## Pd3W3Te8 (space group #166)
ML-r²SCAN results
formation energy with spin-orbit coupling: -0.11 eV/atom

## Na2Dy2SeS3 (space group #1)
ML-r2SCAN+rVV10 results
electron mass (along c): 0.62 m_e